# Machine-learning estimates

Hf (P63/mmc), single iridium impurity atom
functional: ML-r²SCAN
solution enthalpy referenced to the pure solute element: -0.4 eV

AgHF2 (R-3m)
functional: ML-HSE06
high-frequency dielectric constant: 2.4